Calculated results with some random noise added

InGaZnO₄ (indium gallium zinc oxide) [P2/m], Zn(Ga)-Zn(Ga) complex, an ordered alloy / approximate HSE06 hybrid DFT / association energy (n-type limit, E_F = E_c, energy cost of separating the pair): -0.4 eV
zinc-blende gallium(III) phosphide, interstitial N (Nᵢ) diffusion, q=-1 / approximate HSE06 hybrid DFT / migration energy (E_m) for three-dimensional transport: 2.33 eV
wurtzite zinc(II) oxide, interstitial K (Kᵢ) diffusion, q=+1 / approximate HSE06 hybrid DFT / (0 0 1) in-plane migration barrier: 0.04 eV
wurtzite AlN [P63mc], Ga on Al's site next to interstitial N / approximate HSE06 hybrid DFT / (2+/+) level's depth below the conduction band minimum: 4.88 eV
CdTe [F-43m], O migration by the interstitial mechanism, zinc-blende, charge -2 / approximate r2SCAN meta-GGA (remark: The lowest form's or the saddle's largest moves, in the smaller cell and then in HSE06, add up to over 0.8 Å, so HSE06's value is less sure) / migration energy (E_m) for three-dimensional transport: 1.17 eV
wurtzite gallium(III) nitride [P6₃mc], Sc(Ga)-v(Ga) complex / approximate HSE06 hybrid DFT (remark: Sc_Ga–v_Ga can rearrange into a lower defect) / (+/0) level relative to the valence band maximum: 0.13 eV
HfZrO₄ (hafnium zirconate) [Pc], F(O)-Si(Hf) complex, an ordered alloy / approximate HSE06 hybrid DFT (remark: some electrons of F_O–Si_Hf(-2) may be the host's own; some electrons of F_O–Si_Hf(-3) may be the host's own) / (2-/3-) level relative to the valence band maximum: 5.53 eV
ZB gallium(III) arsenide, As(Ga)-Mg(Ga) complex / approximate HSE06 hybrid DFT / association energy (As(Ga)• + Mg(Ga)′ ⇌ (As(Ga)-Mg(Ga))×, energy cost of separating the pair): 0.92 eV
rutile stannic oxide, F(O)-N(O) complex / approximate HSE06 hybrid DFT (remark: F_O–N_O(+5) may not be converged; the host may rearrange around F_O–N_O(+5)) / (5+/+) level relative to the valence band maximum: 0.24 eV
ordered zinc-blende InGaAs₂, interstitial La (Laᵢ) diffusion, q=+3 / approximate HSE06 hybrid DFT / (0 0 1) in-plane migration barrier: 0.87 eV
β-gallia, interstitial Sb (Sbᵢ) diffusion, q=+5 / approximate r2SCAN meta-GGA (remark: r2SCAN's barrier changed by +0.42 eV from the smaller supercell to the larger, so it may not be converged in the cell's size; In r2SCAN a form with the displaced host atom further from the guest, or the host further rearranged, lies up to 0.7 eV below the lowest compact form; The r2SCAN search in 90 sites also met a path whose top is at only about 1.3 eV) / migration barrier E_m in the [0 0 1] direction: 1.69 eV
bixbyite indium sesquioxide, interstitial As (Asᵢ) diffusion, q=+3 / approximate r2SCAN meta-GGA / migration energy (E_m) for three-dimensional transport: 1.6 eV
cubic boron nitride, C(B)-C(B) complex / approximate HSE06 hybrid DFT / association energy (C(B)• + C(B)• ⇌ (C(B)-C(B))••, energy cost of separating the pair): -0.36 eV
A-lanthanum(III) oxide, Al(La)-Si(La) complex / approximate HSE06 hybrid DFT / (2+/+) level relative to the valence band maximum: 0.44 eV
monoclinic zirconium oxide, interstitial vanadium diffusion, q=+2, unpaired electrons: 3 / approximate HSE06 hybrid DFT / migration barrier E_m in the [1 0 1] direction: 2.27 eV
α-quartz silicon dioxide [P3₂21], As(Si)-S(O) complex / approximate HSE06 hybrid DFT / association energy (As(Si)× + S(O)× ⇌ (As(Si)-S(O))×, energy cost of separating the pair): 1.11 eV
HfO₂ (hafnium dioxide) [Pca2₁], Ta(Hf)-Hᵢ complex / approximate HSE06 hybrid DFT / association energy (Ta(Hf)• + Hᵢ′ ⇌ (Ta(Hf)-Hᵢ)×, energy cost of separating the pair): -0.17 eV
diamond cubic elemental silicon [Fd3̄m], In(Si)-N(Si) complex / approximate HSE06 hybrid DFT / association energy (In(Si)′ + N(Si)• ⇌ (In(Si)-N(Si))×, energy cost of separating the pair): 1.53 eV
InP [F-43m], La migration by the vacancy mechanism, zinc-blende, on In's site, paired with a vacancy of In, charge -3 / approximate r2SCAN meta-GGA (remark: The r2SCAN search in 216 sites also met a path whose top is at only about 1.9 eV) / migration energy (E_m) for three-dimensional transport: 2.21 eV
ZnS [F-43m], Zr migration by the interstitial mechanism, zinc-blende, charge +2 / approximate r2SCAN meta-GGA / migration energy (E_m) for three-dimensional transport: 0.7 eV
cubic yttrium(III) oxide, Al(Y)-Hᵢ complex / approximate HSE06 hybrid DFT / association energy (Al(Y)× + Hᵢ• ⇌ (Al(Y)-Hᵢ)•, energy cost of separating the pair): 0.56 eV
α-germanium, Al(Ge)-Liᵢ complex / approximate HSE06 hybrid DFT / association energy (n-type limit, E_F = E_c, energy cost of separating the pair): 0.21 eV
alpha-Al2O3 [R-3c], Cl on O's site next to interstitial H / approximate HSE06 hybrid DFT / (2+/0) level relative to the valence band maximum: 5.2 eV
WC-type tantalum mononitride, Ta-vacancy-assisted migration of Ta-site Au / approximate r2SCAN meta-GGA / (0 0 1) in-plane migration barrier: 3.01 eV